crystal & functional & remark & formation energy [eV/atom] \\
\hline
amorphous Fe79Pd17Sc4 & ML-r2SCAN & a learned potential made the glass & 0.1 \\
amorphous Si0.67B0.17Al0.16OxNy (N/(N+O) = 0.32) & ML-r2SCAN+rVV10 & a learned potential made the glass & -2.2 \\
amorphous Cu55Zr45 & ML-r2SCAN & a learned potential made the glass & -0.1 \\
amorphous Zn64Hf28In8 oxide & ML-r2SCAN+rVV10 & a learned potential made the glass & -2.3 \\
amorphous B14Ni82Ti4 & ML-r2SCAN & a learned potential made the glass & -0.1 \\
amorphous Si0.6Hf0.4OxNy (N/(N+O) = 0.2) & ML-r2SCAN+rVV10 & a learned potential made the glass & -2.8 \\
amorphous Al2O3-SiO2-Y2O3 (31.1 mol% Al2O3 and 17 mol% Y2O3, balance SiO2) & ML-r2SCAN+rVV10 & a learned potential made the glass & -3.3 \\
amorphous Ti83Ba10Zr7 & ML-r2SCAN & a learned potential made the glass & 0.2 \\
amorphous In60Sn24Zr16 oxide & ML-r2SCAN+rVV10 & a learned potential made the glass & -2.1 \\
amorphous Si0.29B0.35N0.36 (2.098 g/cc) & ML-r2SCAN+rVV10 & a learned potential made the glass & -0.5 \\
amorphous Fe44In20Nb22P14 & ML-r2SCAN & a learned potential made the glass & 0.0 \\
amorphous Ge34As18Se48 & ML-r2SCAN+rVV10 & a learned potential made the glass & -0.1 \\
amorphous Hf0.74Ba0.26OxNy (N/(N+O) = 0.26) & ML-r2SCAN+rVV10 & a learned potential made the glass & -3.1 \\
amorphous Ga22In30Te48 & ML-r2SCAN+rVV10 & a learned potential made the glass & -0.3 \\
amorphous ZrO2-BaO-TiO2 (30 mol% BaO and 26 mol% TiO2, balance ZrO2) & ML-r2SCAN+rVV10 & a learned potential made the glass & -3.5 \\
amorphous Ag2Sb23Si33Te42 & ML-r2SCAN+rVV10 & a learned potential made the glass & 0.1 \\